Surrogate-model predictions

Q: What does ML-predicted hybrid DFT (HSE06) give for the cobalt–aluminum complex (Coᵢ–Al_Ce) in cubic ceria (remark: shallow levels aren't counted)?
A: The (2+/3+) level relative to the valence band maximum is 0.76 eV.

Q: What does ML-estimated hybrid DFT (HSE06) give for the strontium–tin complex (Sr_Al–Sn_Al) in α-alumina [R3̄c, rhombohedral]?
A: The binding energy (energy cost of separating the pair) for Sn_Al⁺ + Sr_Al⁻ ⇌ (Sn_Al-Sr_Al)⁰ is 0.62 eV.

Q: What does ML-predicted hybrid DFT (HSE06) give for the vacancy–phosphorus complex (V_Si–P_Si) in 4H-silicon carbide (remark: shallow levels aren't counted)?
A: The (2-/-) level relative to the valence band maximum is 2.32 eV.

Task: estimate the surrogate hybrid DFT (HSE06) result for the copper–vacancy complex (Cuᵢ–V_O) in m-hafnium oxide (remark: shallow levels aren't counted).
Answer: (2-/-) level relative to the valence band maximum 5.39 eV

Q: What does ML-DFT (r2SCAN) give for tungsten interstitial migration in zincblende indium phosphide [F4̄3m, cubic] (q = 0)?
A: The migration barrier is 1.18 eV.

Q: What does ML-predicted hybrid DFT (HSE06) give for the indium–iron complex (In_Ga–Fe_Ga) in ZB gallium arsenide?
A: The binding energy (energy cost of separating the pair) for neutral defects is 0.04 eV.

Q: What does surrogate DFT (r2SCAN) give for rhenium interstitial migration in ordered crystalline IGZO [P2/m, monoclinic] (q = +3)?
A: The migration barrier is 1.27 eV.

Task: estimate the estimated hybrid DFT (HSE06) result for Nb on Ga's site next to interstitial Cu in wurtzite GaN [P63mc] (remark: shallow levels aren't counted).
Answer: (0/+) level's depth below the conduction band minimum 0.27 eV

Task: estimate the estimated hybrid DFT (HSE06) result for Lu on Cu's site next to Lu on Cu's site in Cu2O [Pn-3m] (remark: shallow levels aren't counted).
Answer: (+/2+) level relative to the valence band maximum 1.25 eV

Task: estimate the ML-predicted hybrid DFT (HSE06) result for the copper–cobalt complex (Cuᵢ–Coᵢ) in zincblende boron arsenide.
Answer: binding energy (energy cost of separating the pair) for Coᵢ⁰ + Cuᵢ⁰ ⇌ (Coᵢ-Cuᵢ)⁰ 1 eV

Task: estimate the ML-estimated hybrid DFT (HSE06) result for the sodium–gallium complex (Na_Zr–Ga_Hf) in ordered Hf₀.₅Zr₀.₅O₂ [Pc, monoclinic] (modeled as an ordered alloy).
Answer: binding energy (energy cost of separating the pair) for neutral defects 1.14 eV

Q: What does surrogate hybrid DFT (HSE06) give for the rhenium–carbon complex (Re_W–C_W) in 2H-tungsten diselenide?
A: The binding energy (energy cost of separating the pair) for C_W⁻ + Re_W⁺ ⇌ (C_W-Re_W)⁰ is 0.45 eV.

Task: estimate the surrogate hybrid DFT (HSE06) result for the lithium–antimony complex (Liᵢ–Sb_C) in carbon (C) [Fd3̄m, cubic] (remark: shallow levels aren't counted).
Answer: (+/2+) level relative to the valence band maximum 2.65 eV

Q: What does estimated hybrid DFT (HSE06) give for the sulfur–copper complex (S_O–Cu_Si) in α-quartz silica [P3₂21, trigonal]?
A: The binding energy (energy cost of separating the pair) for Cu_Si²⁻ + S_O⁰ ⇌ (Cu_Si-S_O)²⁻ is 1.74 eV.

Q: What does ML-predicted hybrid DFT (HSE06) give for the vacancy–gallium complex (V_S–Ga_Mo) in 2H-molybdenum disulfide [P6₃/mmc, hexagonal] (remark: shallow levels aren't counted)?
A: The (-/0) level relative to the valence band maximum is 0.47 eV.

Q: What does ML-predicted DFT (r2SCAN) give for nickel-vacancy-assisted migration of nickel-site oxygen in orthorhombic nickel monosilicide [Pnma, orthorhombic]?
A: The migration barrier is 2.14 eV.

Q: What does ML-estimated hybrid DFT (HSE06) give for the tellurium–silicon complex (Te_N–Si_N) in beta-silicon nitride [P6₃/m, hexagonal] (remark: shallow levels aren't counted)?
A: The (2-/0) level relative to the valence band maximum is 4.95 eV.

Q: What does ML-hybrid DFT (HSE06) give for the zinc–potassium complex (Znᵢ–Kᵢ) in zincite (zinc oxide) (remark: shallow levels aren't counted)?
A: The (+/3+) level relative to the valence band maximum is 2.32 eV.

Q: What does ML-estimated hybrid DFT (HSE06) give for the tungsten–nitrogen complex (W_Y–N_O) in cubic yttrium oxide [Ia3̄, cubic] (remark: shallow levels aren't counted)?
A: The (4+/5+) level relative to the valence band maximum is 0.91 eV.

Task: estimate the surrogate hybrid DFT (HSE06) result for the tellurium–calcium complex (Te_O–Ca_Zr) in monoclinic zirconia.
Answer: binding energy (energy cost of separating the pair) for neutral defects 2.95 eV

Q: What does ML-estimated hybrid DFT (HSE06) give for the gallium–arsenic complex (Ga_Al–As_N) in w-aluminum nitride?
A: The binding energy (energy cost of separating the pair) for As_N²⁺ + Ga_Al⁰ ⇌ (As_N-Ga_Al)²⁺ is 0.29 eV.

Task: estimate the surrogate hybrid DFT (HSE06) result for Al on Ge's site next to La on Ge's site in rutile GeO2 [P42/mnm] (remark: shallow levels aren't counted).
Answer: (2-/-) level relative to the valence band maximum 1.53 eV

Task: estimate the estimated hybrid DFT (HSE06) result for the silicon–nitrogen complex (Si_B–N_B) in hexagonal boron nitride.
Answer: binding energy (energy cost of separating the pair) for N_B⁺ + Si_B⁺ ⇌ (N_B-Si_B)²⁺ -0.76 eV

Q: What does ML-estimated hybrid DFT (HSE06) give for oxygen-vacancy-assisted migration of oxygen-site sulfur in bixbyite scandium oxide [Ia3̄, cubic] (q = 0)?
A: The migration barrier is 3.12 eV.